# Surrogate-model predictions for materials that may not exist (not calculations)

At the ML-r2SCAN+rVV10 level, Pt2CrS6 (space group C2/m, monoclinic) shows a G of 19.0 GPa.
At the ML-r2SCAN level, CaHf15S16 (space group Fmm2, orthorhombic) shows an estimated bandgap energy of 0.00 eV.
At the ML-r2SCAN+rVV10 level, a-Al0.5Si0.47P0.03O1.765 (remark: a learned potential made the glass) shows a volumetric mass density of 2.58 g/cm3.
According to ML-r2SCAN with HSE06 band edges, carbon substituting for oxygen in CeThO4 (space group I41/amd, tetragonal) (remark: further charges may be stable) has a (1+/0) level relative to the valence band maximum of 2.50 eV.